# Neural-network predictions for known or invented materials

We ran ML-r²SCAN+rVV10 with HSE06 band edges on AgInO₂ (011̄2) grown on FeSi (100) and found that its conduction band offset of AgInO₂ with respect to FeSi is -0.77 eV.